A fitted model's guesses for materials that may not exist (not first-principles results)

compound; space group; theory; remark; highest-frequency Γ mode without LO–TO splitting [1/cm]
W(PO4)F; F23; ML-r²SCAN+U; without LO-TO splitting; 1179
Ag2ReH6; R-3; ML-r²SCAN+rVV10; without LO-TO splitting; 2103
Co2Al9; P21/c; ML-r2SCAN; without LO-TO splitting; 452
Ra6HfO8; Fm-3m; ML-r2SCAN; without LO-TO splitting; 542
KTh2(PO4)3 (potassium thorium phosphate); R-3c; ML-r2SCAN; without LO-TO splitting; 1179
SrSnF6; P-3c1; ML-r2SCAN; without LO-TO splitting; 588
BaMg(CO3)2 (barium magnesium carbonate); R-3; ML-r2SCAN; without LO-TO splitting; 1451
ScInSnS4; C2/m; ML-r2SCAN; without LO-TO splitting; 331
SrI2 (strontium iodide); C2/m; ML-r²SCAN+rVV10; without LO-TO splitting; 139
K2CdSiTe2S2; Fmm2; ML-r²SCANh; without LO-TO splitting; 479
Ni3Ga; Pm-3m; ML-r2SCAN; without LO-TO splitting; 288
Li4AlV2Pd; R-3m; ML-r2SCAN; without LO-TO splitting; 436
CaZn(SeO3)2; P21/c; ML-r2SCAN; without LO-TO splitting; 856
Rb2ZrF6; P-3m1; ML-r2SCAN; without LO-TO splitting; 577
LaMg9Ga3; C2/m; ML-r2SCAN; without LO-TO splitting; 308
AgCoPO4; Pnma; ML-r²SCAN+U; without LO-TO splitting; 1093
MgZr5N6; P63/m; ML-r2SCAN; without LO-TO splitting; 601
BaCr10S16; P-1; ML-r2SCAN; without LO-TO splitting; 382
Cs2W2O7; Imma; ML-r2SCAN; without LO-TO splitting; 941
Co5Ga3; Cmmm; ML-r2SCAN; without LO-TO splitting; 285
Na3Rh(ClO2)6; R-3m; ML-r2SCAN; without LO-TO splitting; 968
Lu2PdO4; P4/ncc; ML-r2SCAN; without LO-TO splitting; 651
Ba9Th6Mg3Sn14Au8; C2221; ML-r2SCAN; without LO-TO splitting; 211
SrZnNi(NO4)2; P-1; ML-r²SCAN+U; without LO-TO splitting; 1343
In4As2Se3; P21; ML-r²SCAN+rVV10; without LO-TO splitting; 245
AgZn2AlTe4; I-42m; ML-r²SCAN+rVV10; without LO-TO splitting; 313
RaWO3F2; Pnnm; ML-HSE06; without LO-TO splitting; 1001
CaAgAs; P-6m2; ML-r²SCAN+rVV10; without LO-TO splitting; 214
Ba2Y3Si3O12F; P63/m; ML-r2SCAN; without LO-TO splitting; 1020
ordered K0.5Na0.5Si; I41/acd; ML-r2SCAN; without LO-TO splitting; 469
MgTiWO6; P-31c; ML-r2SCAN; without LO-TO splitting; 815
LaDyAl2O6; Pmn21; ML-r2SCAN; without LO-TO splitting; 754